{"compound": "Os₃Ir", "space_group": "#194", "method": "ML-DFT (r2SCAN)", "formation energy per atom [eV/atom]": -0.02}
{"compound": "Eu₃Y(PO₄)₄", "space_group": "#8", "method": "ML-r2SCANh", "static dielectric constant ε0": 11.0}
{"compound": "Zn₆Hg₂TeS₇", "space_group": "#216", "system": "v_Zn migration, ion charge: 2, path: the easiest", "method": "ML-HSE06 on a learned potential's paths", "activation barrier for hopping [eV]": 1.12}
{"compound": "HoAs(100) [Fm3̄m]/BaCO₃(001) [Pnma]", "method": "ML-r2SCAN+rVV10 with HSE06 band edges", "remark": "this method failed a lab check; 4f levels left out", "n-type Schottky barrier [eV]": 2.09}
{"compound": "single-layer SnSe₂/Cr(110) interface", "method": "ML-r2SCAN+rVV10 with HSE06 band edges", "remark": "this method failed a lab check", "n-type Schottky barrier [eV]": 0.53}
{"compound": "Pd8Cu2Si", "space_group": "C2/m", "method": "ML-DFT (r2SCAN)", "plasma frequency [eV]": 4.04}
{"compound": "Cr₂NSb", "space_group": "#59", "method": "ML-DFT (r2SCAN)", "compression modulus [GPa]": 92}
{"compound": "Ca₂MgN₂", "space_group": "#139", "system": "point defect Ca_Mg", "method": "ML-r2SCAN with HSE06 band edges", "remark": "further charges may be stable", "(+/0) defect level above the top of the valence band [eV]": 0.15}
{"compound": "AgInTe₂(110) [I4̄2d]/BP(110) [F4̄3m] interface", "method": "ML-r2SCAN+rVV10 with HSE06 band edges", "band offset VBM(AgInTe₂) − VBM(BP) [eV]": -0.01}
{"compound": "GaAs₁₋ₓPₓ (x = 0.25)/In₀.₂₅Al₀.₇₅As₀.₃₁₂₅P₀.₆₈₇₅ heterojunction on GaAs(001)", "method": "ML-HSE06 + spin-orbit coupling", "remark": "this method failed a lab check", "band offset CBM(In₀.₂₅Al₀.₇₅As₀.₃₁₂₅P₀.₆₈₇₅) − CBM(GaAs₀.₇₅P₀.₂₅) [eV]": -0.11}
{"compound": "W₁₇Mo₃S₃₈", "space_group": "#59", "method": "ML-r2SCAN+rVV10", "CBM effective mass [m0]": 0.95}
{"compound": "Fr₃ClO₅", "space_group": "#129", "system": "(001)-oriented surface", "method": "ML-DFT (r2SCAN)", "IP [eV]": 3.30}
{"compound": "Rb7Ru", "space_group": "P4/mmm", "system": "(100) surface", "method": "ML-DFT (r2SCAN)", "surface energy σ [J/m2]": 0.09}
{"compound": "Ba3TiAl5Ir5O20", "space_group": "C2/m", "method": "ML-DFT (r2SCAN)", "static dielectric constant ε0": 12.2}
{"compound": "Al₆O₈(O₂)", "space_group": "#12", "system": "point defect v_O×, in the oxygen-rich limit", "method": "ML-DFT (r2SCAN)", "defect formation enthalpy ΔHf [eV]": 1.51}
{"compound": "a-(TiO₂)₀.₇₂₆(Ta₂O₅)₀.₂₇₄", "method": "ML-r2SCAN+rVV10", "remark": "a learned potential made the glass", "mass density (ρ) [g/cc]": 5.82}
{"compound": "KTaₓSb₁₋ₓO₃ (x = 0.25)/NaSbO₃ heterojunction on Ba₀.₅Sr₀.₅Hf₀.₂₅Sn₀.₇₅O₃(001)", "method": "an ML model of a dielectric-dependent hybrid + spin-orbit coupling", "remark": "this method failed a lab check", "band offset CBM(NaSbO₃) − CBM(KTa₀.₂₅Sb₀.₇₅O₃) [eV]": -0.29}
{"compound": "Y2FeMn4AlB2", "space_group": "P4/mbm", "method": "ML-DFT (r2SCAN)", "formation energy per atom [eV/atom]": -0.25}
{"compound": "Cr5Te4S4", "space_group": "P-1", "system": "(010) surface", "method": "an ML model of the study of adsorption in HSE06+D4 (starting from r2SCAN's structures)", "energy change on hydrogen adsorption using the HSE06 hybrid functional with Grimme's D4 dispersion [eV]": -0.09}
{"compound": "Ag₅GeVO₇", "space_group": "#4", "system": "point defect Va_O×, in the oxygen-rich limit", "method": "ML-hybrid DFT (HSE06)", "defect formation enthalpy ΔHf [eV]": 2.20}
{"compound": "Cs₃BeBi₂B₃Br₈", "space_group": "#62", "method": "ML-r2SCAN+rVV10", "CBM effective mass [m0]": 1.46}
{"compound": "Sr₂CaAs₂", "space_group": "#72", "system": "(101)-oriented surface, from the bulk band edges", "method": "ML-hybrid DFT (HSE06)", "IP [eV]": 3.19}
{"compound": "GeSb₂S₄", "space_group": "#152", "method": "ML-DFT (r2SCAN)", "estimated bandgap energy [eV]": 1.13}
{"compound": "Mg2CaZnSe4", "space_group": "I-42m", "method": "ML-r2SCAN+rVV10", "G-modulus [GPa]": 11.5}
{"compound": "Ca₂Ta₂ZnN₂O₅", "space_group": "#8", "method": "ML-DFT (r2SCAN)", "ε_elec from r2SCAN": 5.36}
{"compound": "K₂Na₅Li₅Al₂As₆", "space_group": "#2", "method": "ML-DFT (r2SCAN)", "compression modulus [GPa]": 29.7}
{"compound": "LiRaZr2F11", "space_group": "I4/m", "method": "ML-DFT (r2SCAN)", "remark": "without LO-TO splitting", "maximum zone-center phonon frequency (no LO-TO splitting) [1/cm]": 569}
{"compound": "Y₂₁Ag₂C₃Br₄₉", "space_group": "#148", "method": "ML-hybrid DFT (HSE06)", "estimated bandgap energy [eV]": 1.72}
{"compound": "a-(ZnO)₀.₆(GeO₂)₀.₃₄(SiO₂)₀.₀₆", "method": "ML-r2SCAN+rVV10", "remark": "a learned potential made the glass", "formation energy [eV/atom]": -1.76}
{"compound": "Ca2GeMoP3", "space_group": "R-3m", "method": "ML-DFT (r2SCAN)", "formation energy per atom [eV/atom]": -0.76}
{"compound": "Ca₃Co₂O₆", "space_group": "#167", "system": "(101̄0)-oriented surface", "method": "an ML model of the study of adsorption in HSE06 (starting from r2SCAN's structures)", "E_ads(H) from HSE06 [eV]": -1.84}
{"compound": "InAs/InₓAl₁₋ₓP (x = 0.875) heterojunction on InP(001)", "method": "ML-HSE06 + spin-orbit coupling", "remark": "this method failed a lab check", "band offset CBM(In₀.₈₇₅Al₀.₁₂₅P) − CBM(InAs) [eV]": 0.65}